A machine-learned model estimated all of the following values to approximate the stated functional; they are not calculations or measurements. Some random noise has been added.

The ML-estimated HSE06 binding energy of the complex for neutral pair from neutral constituents (positive means attraction) for a C interstitial defect paired with a H interstitial defect in dicopper oxide (Pn-3m) is about 1.98 eV.
Question: For interstitial Pd located at the Si(001)/CaBi2 (relaxed from COD 7226121) boundary (remark: an idealized interface), what is the solute segregation energy (energy with the dopant at its preferred interface site less that with it in the semiconductor) in ML-estimated r2SCAN? Answer: -1.1 eV.
The ML-estimated HSE06 prediction for the complex binding energy (neutral pair from neutral constituents, > 0 is attractive) of a complex of a silver-for-aluminum substitution and a sodium-for-aluminum substitution in rhombohedral LaAlO3 (R-3c, No. 167) is about 0.1 eV.
The ML-estimated HSE06 number for the pairing energy (positive means attraction) for neutral defects of the complex formed by a rhenium-on-titanium substitution and a platinum-on-titanium substitution (Re_Ti–Pt_Ti) in rutile titania (P4_2/mnm) is 0.6 eV.
Modelling Li at an interstitial site located at the Si(001)/a-Ho2Si2O7 boundary (remark: an idealized interface; a learned potential made the glass) with ML-estimated r2SCAN, one finds that the energy of segregation (dopant at the optimal interface site minus dopant in the semiconductor) is about -3.0 eV.
Based on ML-estimated HSE06, the binding energy of the complex (neutral pair from neutral constituents, isolated defects minus complex) for Ag on Ga's site next to N on As's site in zinc-blende GaAs (F-43m) is estimated at 0.5 eV.
The film-substrate work of separation (including relaxation, with the impurity remaining on the surface where it is more stable) that ML-estimated r2SCAN+rVV10 assigns to RuAl(110) on HfO2(111) (baddeleyite type) with Al impurities at 8.2e14 cm⁻² trapped beneath the film (remark: this method failed a lab check: a work of adhesion's change between two substrates) is 2.0 J/m2.
System: a layer of Ru(0001) on a substrate of molybdite-type MoO3(100) with 13.9 Cl atoms per square nanometre sandwiched between them (remark: not checked against measurements); functional: ML-estimated r2SCAN; relaxed separation work: 0.2 J/m2.
If you need the segregation energy (energy change on moving the dopant from inside the semiconductor to its most stable interface site) for TiPt3 (relaxed from COD 1539263) on Ge(001) with one S atom in place of a host Ge atom at the interface (remark: an idealized interface), ML-estimated r2SCAN gives -0.9 eV.
